| Crystal | Space group | System | Method | Remark | Result |
|---|---|---|---|---|---|
| SnCo₂ | Pnma | (013)-oriented surface | an ML model of the study of adsorption in HSE06+D4 (starting from r²SCAN+rVV10's structures) | - | O* adsorption energy ΔE_ads (hybrid DFT, HSE06+D4) 0.04 eV |
| WTaNa₅Se₈ | P-4 | substitutional Sm on the Na site | ML-r²SCAN+rVV10 with HSE06 band edges | further charges may be stable; 4f levels left out | charge-state transition level (0/-1) referenced to the VBM 2.17 eV |
| CuPt₂Ni₅ | I4/mmm | (110)-oriented surface | ML-r²SCAN | - | work function 4.78 eV |
| Al₂O₃ with a Sr₃Ir metal gate | - | - | ML-r²SCAN | a learned potential made the glass | unrelaxed Wad 2.18 J m-2 |